Estimates for ideal, clean interfaces

P63/mcm Sc5Si3(10-10) on P-4m2 Ga2AsP(100) [zincblende (110)]
functional: ML-predicted r²SCAN+rVV10
remark: this method failed a lab check: work of separation
work per unit area to separate the interface into two free surfaces: 2.32 J/m²

cubic Cs2PbCl6 (111) with a tetragonal MoO2 (100) overlayer
functional: ML-predicted r²SCAN+rVV10
remark: this method failed a lab check: work of separation
work per unit area to separate the interface into two free surfaces: 0.21 J/m²

rutile RuO2 (100) with a cubic YH2 (111) overlayer
functional: ML-predicted r²SCAN+rVV10
work per unit area to separate the interface into two free surfaces: 4.27 J/m²

Pnma Co2Si(001) on I41md NbP(101)
functional: ML-predicted r²SCAN+rVV10
work per unit area to separate the interface into two free surfaces: 3.41 J/m²

rhombohedral NaInS2 (10-11) with an orthorhombic YCuS2 (001) overlayer
functional: ML-predicted r²SCAN+rVV10
work per unit area to separate the interface into two free surfaces: 0.54 J/m²

hexagonal NbN (10-10) with a CsCl-type PrCd (100) overlayer
functional: ML-predicted r²SCAN+rVV10
work per unit area to separate the interface into two free surfaces: 2.73 J/m²

Ba(110) on HfSi2(111) (C49 structure)
functional: ML-predicted r²SCAN+rVV10
remark: this method has passed no lab check, and failed one on pairs that react
reversible work per unit area to separate the interface into two free surfaces: 1.89 J/m²

trigonal La2O2S (0001) with an orthorhombic La3TaO7 (110) overlayer
functional: ML-predicted r²SCAN+rVV10
work per unit area to separate the interface into two free surfaces: 0.95 J/m²

Nb (110)/Mo-terminated MoB2 (0001) interface
functional: ML-predicted r²SCAN+rVV10
remark: this method has passed no lab check, and failed one on pairs that react
reversible work per unit area to separate the interface into two free surfaces: 5.11 J/m²

cubic Mo3Si (110) with a NaTl-type LiGa (110) overlayer
functional: ML-predicted r²SCAN+rVV10
work per unit area to separate the interface into two free surfaces: 3.17 J/m²

rhombohedral Ba2PCl (10-14) with an orthorhombic Ba5Sb4 (100) overlayer
functional: ML-predicted r²SCAN+rVV10
work per unit area to separate the interface into two free surfaces: 0.57 J/m²

monoclinic Ta2O5 (100) with a tetragonal Pt3Ge (101) overlayer
functional: ML-predicted r²SCAN+rVV10
remark: this method failed a lab check: work of separation
work per unit area to separate the interface into two free surfaces: 1.02 J/m²